# Neural-network predictions for known or invented materials

| compound | symmetry | case | theory | remark | result |
|---|---|---|---|---|---|
| Al20Nb2Sc | Fd-3m, cubic | - | ML-DFT (r2SCAN) | - | RMS Fermi velocity 3.73 ×10⁵ m/s |
| Ca9SrS3O19 | P2/m, monoclinic | - | ML-hybrid DFT (HSE06) | - | reflectivity below the band gap 0.071 |
| Zn6Ag5Y3 | Immm, orthorhombic | - | ML-DFT (r2SCAN) | - | interband contribution to ε2 at 0.75 eV 67 |
| aluminum phosphate | P-42c, tetragonal | O-site vacancy (VO), defect formation energy minimized over growth conditions | ML-r²SCAN+rVV10 with HSE06 band edges | further charges may be stable | defect formation energy at the valence band maximum (q = 0) 1.38 eV |
| AgInGeSe4 | I-4 | at 300 K | ML-r²SCAN+rVV10 | - | phonon thermal diffusivity 1.29 mm²/s |
| Zr5S8 | C2/m, monoclinic | - | ML-DFT (r2SCAN) | - | cell volume per atom 21.4 Å³ per atom |
| Ir2ZnV | P4/mmm, tetragonal | - | ML-DFT (r2SCAN) | - | inverse volume compressibility 245 GPa |
| CrInZnO4 | Imma, orthorhombic | evaluated at temperature T = 300 K | ML-r²SCAN+U | - | percentage contribution of four-phonon processes to the scattering of heat-carrying phonons 4.23 |